# A fitted model's guesses

We ran ML-r2SCAN+rVV10 on the (110) surface of SrTe (space group Fm-3m) and found that its ionisation energy is 4.56 eV. When the (121) surface plane of Ba4V2Cr2Si2O11F3 (space group P1, No. 1) is calculated with ML-r2SCAN+rVV10, the ionisation energy is 3.11 eV. When the (01-12) surface plane of Ga2CS (space group P-3m1, No. 164) is calculated with ML-r2SCAN, the ionisation energy is 5.54 eV. When the (01-12) surface plane of CrMoF6 (space group R-3, No. 148) is calculated with ML-r2SCAN+U+rVV10, the ionisation energy is 7.06 eV.